# Neural-network predictions for possibly hypothetical materials

formula, space group, case, theory, ionization potential [eV]
trigonal Ba4BiSbO8, "P-3m1, #164", (0001) surface, ML-r²SCAN, 3.1
orthorhombic ZnSiAsP, "I212121, #24", (012) surface, ML-r²SCAN+rVV10, 5.4
monoclinic TiGe3O8, "P21/c, #14", (111) surface, ML-r²SCAN, 8.0
rhombohedral Rb4CdW2O6Br6, "R-3m, #166", (0001) surface, ML-r²SCAN+rVV10, 6.3
monoclinic HgFe4O7, "C2/c, #15", (100) surface, ML-r²SCAN, 6.2
rosiaite (lead metaantimonate), -, (0001) surface, ML-r²SCAN+rVV10, 5.9
SbAsSe3, P21/c, (11-1) surface, ML-r²SCAN+rVV10, 5.5
Mg2Mo3O8, P63mc, (21-30) surface, ML-r²SCAN+U, 5.3
Ti2B2O7, C2/m, (11-1) surface, ML-r²SCAN, 7.6
hexagonal ScIn3N4, "P63mc, #186", (10-10) surface, ML-r²SCAN, 5.1
tetragonal Mg4NiO5, "I4/m, #87", (310) surface, ML-r²SCAN+rVV10, 4.7
orthorhombic KLa5V2O13, "Pccn, #56", (120) surface, ML-r²SCAN, 5.3
trigonal NaSrMg2TlF10, "P3, #143", (0001) surface, ML-r²SCAN, 8.8
orthorhombic Ba10As2Se7, "Pnnm, #58", (010) surface, ML-r²SCAN, 3.0
monoclinic ReI3Cl, "C2/m, #12", (010) surface, ML-r²SCAN+rVV10, 5.9
cubic Rb2VPN4, "F-43m, #216", (110) surface, ML-GGA-PBEsol, 3.1
orthorhombic Rb4Li8BeZn3O10, "Pmc21, #26", (112) surface, ML-r²SCAN, 3.0
triclinic Sc3As(SO4)3, "P-1, #2", (110) surface, ML-r²SCAN, 7.2
orthorhombic (BrO)(BF4), "Pnma, #62", (001) surface, ML-r²SCAN+rVV10, 8.7
monoclinic zinc indium telluride, "P2/m, #10", (001) surface, ML-r²SCAN+rVV10, 5.5
monoclinic Mg2SnNb2O8, "C2/c, #15", (010) surface, ML-r²SCAN, 5.7
hexagonal sodium hydride, "P63/mmc, #194", (10-10) surface, ML-r²SCAN, 4.0
cubic In3CrO6, "Ia-3, #206", (111) surface, ML-r²SCAN+U+rVV10, 5.6
tetragonal Ag3Cd2Al3O8, "P-4, #81", (101) surface, ML-r²SCAN, 5.8